{"formula": "LiRhF₆", "sg": "P2₁/c", "xc": "ML-r2SCAN shifted to the HSE06 gap", "birefringence at 589 nm": 0.209}
{"formula": "Na₂LaAcO₄", "sg": "P2/m", "xc": "ML-r2SCAN+rVV10 shifted to the HSE06 gap", "birefringence at 589 nm": 0.106}
{"formula": "MgCa₂WN₄", "sg": "Pmn2₁", "xc": "ML-r2SCAN shifted to the HSE06 gap", "birefringence at 589 nm": 0.042}
{"formula": "Ba₃Co₂PtO₉", "sg": "P6₃mc", "xc": "ML-r2SCAN+U shifted to the HSE06 gap", "birefringence at 589 nm": 0.33}